Machine-learning estimates, not calculations

| Crystal | Theory | Ideal work of separation [J/m^2] |
|---|---|---|
| LiTl(100)/Ti4O5(100) stack | surrogate r2SCAN+rVV10 | 1.56 |